Learned estimates of DFT results for known or invented materials.

Compound & Method & Free energy of segregation to grain boundaries [eV] \\
\hline
solid solution of osmium in gold at a temperature of 600 K & ML-DFT-r2SCAN & -0.10 \\
P in hcp Co at 600 K & ML-DFT-r2SCAN & -0.79 \\
Au in Cu at 800 K & ML-DFT-r2SCAN & -0.32 \\
solid solution of osmium in nickel at a temperature of 500 K & ML-DFT-r2SCAN & -0.16 \\
solid solution of mercury in cobalt at a temperature of 600 K & ML-DFT-r2SCAN & -0.71 \\
solid solution of zinc in ruthenium at a temperature of 700 K & ML-DFT-r2SCAN & -0.47 \\
solid solution of ruthenium in titanium at a temperature of 900 K & ML-DFT-r2SCAN & -0.53 \\
solid solution of molybdenum in aluminum at a temperature of 400 K & ML-DFT-r2SCAN & -0.36 \\
solid solution of tungsten in aluminum at a temperature of 750 K & ML-DFT-r2SCAN & -0.35 \\
solid solution of calcium in rhodium at a temperature of 400 K & ML-DFT-r2SCAN & -1.28 \\
solid solution of bismuth in copper at a temperature of 900 K & ML-DFT-r2SCAN & -1.00 \\
solid solution of bromine in nickel at a temperature of 550 K & ML-DFT-r2SCAN & -1.27 \\
solid solution of scandium in nickel at a temperature of 400 K & ML-DFT-r2SCAN & -1.00 \\
Ga in Cu at 600 K & ML-DFT-r2SCAN & -0.23 \\
solid solution of hafnium in copper at a temperature of 500 K & ML-DFT-r2SCAN & -0.86 \\
solid solution of hafnium in platinum at a temperature of 900 K & ML-DFT-r2SCAN & -0.02 \\